Crystal	Method	Predicted Eg(second layer) [eV]
In0.125Al0.875As0.9375P0.0625/In0.0625Al0.9375As on In0.125Ga0.875As(001)	ML-HSE06 + spin-orbit coupling	2.0